ML-r²SCAN predicts that the interchange of one Sc atom and one In atom in orthorhombic scandium indium gallium nitride (Sc$_{21}$InGa$_2$N$_{24}$) (space group Pmmn, no. 59) (charge: 0) has an energy to exchange two nearby atoms of -0.31 eV.
ML-r2SCAN+U gives orthorhombic SrV$_2$O$_9$P$_2$ (space group Pnma, no. 62) a formation energy of -2.78 eV per atom.
ML-RPBE predicts that a (10$\bar{1}$0)-oriented surface of hexagonal radium ruthenium oxide (RaRuO$_3$) (space group P6$_3$/mmc, no. 194) has an adsorption energy of Cl by RPBE of -1.28 eV.
ML-r2SCAN+rVV10 predicts that Ti(0001) on Ti-ended Ti5Si3(0001) (Mn5Si3 structure) (remark: this method failed a lab check) has a work of separation of 3.83 J/m².
ML-r²SCAN predicts that tetragonal intermetallic NiPd$_3$ (space group P4/mmm, no. 123) has a shear modulus of 66 GPa.
ML-r2SCAN+rVV10 predicts that monolayer α-In2Se3 (tetrahedral In down) on Ti2CCl2 has a unrelaxed work of separation of 0.22 J/m².
ML-r²SCAN predicts that amorphous Al$_2$O$_3$-HfO$_2$-Bi$_2$O$_3$ (molar ratio 62.1:27.6:10.3) (remark: a learned potential made the glass) has a static dielectric constant of 12.3.
ML-r²SCAN gives amorphous B$_2$O$_3$-CaO-Nb$_2$O$_5$ (molar ratio 34.6:49.6:15.8) (remark: a learned potential made the glass) a static dielectric constant of 10.6.
ML-r2SCAN+U and HSE06 gives monoclinic strontium yttrium cobalt oxide (Sr$_2$YCoO$_5$) (space group C2/m, no. 12) a static dielectric constant of 18.6.
ML-r²SCAN predicts that the (100) surface of CsHO (space group Cmce) has an ionization energy of 3.85 eV.
ML-r2SCAN, quasi-harmonic to first order gives wolframite-type gallium niobate a mean linear thermal expansion at 300 K by r2SCAN of 6.0 10⁻⁶/K.
ML-r2SCAN with HSE06's shift predicts that amorphous Mg$_{43}$Te$_{38}$Sb$_{12}$Se$_7$ (remark: a learned potential made the glass; this method failed a lab check) has a predicted Tauc gap of 1.83 eV.
ML-r2SCAN+rVV10 with HSE06 band edges gives BaO (100) [Fm$\bar{3}$m]/CaMoO$_4$ (001) [I4$_1$/a] a valence offset (film less substrate) of 2.91 eV.
ML-r²SCAN gives triclinic strontium vanadium oxide (SrV$_4$O$_{10}$) (space group P$\bar{1}$, no. 2) a hole mass of 6.7 m_e.
ML-r2SCAN with HSE06's shift gives amorphous Al46Bi41B13 oxide (remark: a learned potential made the glass; this method failed a lab check) a predicted Tauc gap of 3.77 eV.
ML-r2SCAN with HSE06 band edges predicts that ZnO (000$\bar{1}$) contacted by Nb$_3$Ga$_2$ (remark: this method failed a lab check) has an electron barrier of 0.20 eV.
ML-r2SCAN+rVV10 predicts that bilayer NaSnPO3F(OH) (remark: this method failed a lab check) has a work of separation of 0.565 J/m².
ML-PBEsol+SOC predicts that tetragonal CaAlTePt$_2$ (space group P$\bar{4}$m2, no. 115) has a phonon-limited resistivity at 300 K of 38.6 μΩ cm.
ML-r²SCAN predicts that Si (001) contacted by ZrVSi has an interface energy of 0.81 J/m².
ML-r2SCAN+rVV10 gives Im-3m Na(110) on P42/mbc SeO2(100) (remark: this method failed a lab check) a work of separation of 2.41 J/m².
ML-r²SCAN gives the (10-12) surface of K8Zr18N27 (space group P-3m1) a work function of 3.12 eV.
ML-r2SCAN+rVV10 with HSE06 band edges gives Mg$_2$Sn (110) [Fm$\bar{3}$m]/CuBSe$_2$ (101) [I$\bar{4}$2d], fit 2 a valence offset (film less substrate) of 1.00 eV.
ML-r2SCAN+rVV10 with HSE06 band edges gives GaTe monolayer/Ta$_2$Se (remark: this method failed a lab check) an electron barrier of 0.37 eV.
ML-r2SCAN+rVV10 gives a CoGe$_2$ (110) [Cmce]/CoSi (110) [P2$_1$3] stack (remark: this method failed a lab check) a work of separation of 3.03 J/m².
ML-r²SCAN predicts that PtHf on top of Al$_2$O$_3$ (remark: a learned potential made the glass) has a unrelaxed work of separation of 2.97 J/m².
ML-r2SCAN with HSE06's shift gives amorphous P$_2$O$_5$/Nb$_2$O$_5$-doped SiO$_2$ (6.1 mol% P$_2$O$_5$ and 5 mol% Nb$_2$O$_5$) (remark: a learned potential made the glass; this method failed a lab check) a predicted Tauc gap of 5.07 eV.
ML-r²SCAN gives Ce2Tl4In2O9 (space group P1) a static dielectric constant of 32.2.
ML-r2SCAN+U gives orthorhombic sodium manganese phosphate (NaMnPO$_4$) (space group Pnma, no. 62) a predicted band gap of 3.99 eV.
ML-HSE06 predicts that tetragonal K$_2$RbSbS$_4$ (space group I$\bar{4}$2m, no. 121) has a predicted band gap of 3.48 eV.
ML-r2SCAN with HSE06's shift gives amorphous Se$_{41}$Te$_{25}$Sb$_{17}$As$_{17}$ (remark: a learned potential made the glass; this method failed a lab check) a predicted Tauc gap of 1.00 eV.
ML-r²SCAN predicts that amorphous Si57Ti23P20 oxide (remark: a learned potential made the glass) has a static dielectric constant of 5.82.
ML-r2SCAN+rVV10 predicts that amorphous TiO$_2$-Al$_2$O$_3$ (molar ratio 78:22) (remark: a learned potential made the glass) has a density of 3.70 g/cm³.